Estimated by a model fitted to DFT

3C-carborundum (F-43m), nitrogen diffusing interstitially, charge state -2 by estimated r²SCAN -> migration barrier 2.25 eV
monoclinic ZrO2 (P21/c), Ta on Zr's site next to W on Zr's site by ML-predicted HSE06 (remark: shallow levels aren't counted) -> (−/0) CTL above the VBM 4.77 eV
monoclinic hafnium dioxide (P21/c), P(Hf)-Cu(i) by ML-estimated HSE06 (remark: shallow levels aren't counted) -> (0/2+) CTL above the VBM 3.59 eV
C (Fd-3m), interstitial Cl next to interstitial K by surrogate HSE06 -> pair binding energy for neutral defects (isolated defects minus complex) 2.96 eV
cadmium(II) telluride, tungsten diffusing interstitially, charge state +1 by ML-estimated HSE06 -> migration barrier 0.71 eV
wurtzite GaN (P63mc), Ge on Ga's site next to Re on Ga's site by surrogate HSE06 -> pair binding energy for Ge(Ga)^• + Re(Ga)^× -> (Ge(Ga)-Re(Ga))^• (isolated defects minus complex) 0.04 eV
alpha-aluminium oxide, Hf(Al)-Li(Al) by ML-HSE06 -> pair binding energy for Hf(Al)^× + Li(Al)′′ -> (Hf(Al)-Li(Al))′′ (isolated defects minus complex) 0.38 eV
diamond cubic Si (Fd-3m), Zn on Si's site next to interstitial Na by ML-HSE06 -> pair binding energy for Zn(Si)′ + Na(i)^• -> (Zn(Si)-Na(i))^× (isolated defects minus complex) 0.75 eV
beta-Ga2O3 (C2/m), La on Ga's site next to Sn on Ga's site by ML-estimated HSE06 (remark: shallow levels aren't counted) -> (+/2+) CTL below the CBM 3.86 eV
HfZrO4 (Pc), Ag on Zr's site next to F on O's site, an ordered alloy by surrogate HSE06 -> pair binding energy for Ag(Zr)^× + F(O)^• -> (Ag(Zr)-F(O))^• (isolated defects minus complex) 0.56 eV
aluminium nitride, B(Al)-Re(Al) by ML-HSE06 (remark: shallow levels aren't counted) -> (+/2+) CTL above the VBM 2.27 eV
bixbyite indium sesquioxide (Ia-3), tantalum diffusing interstitially, charge state +3 by ML-r²SCAN -> migration barrier 1.81 eV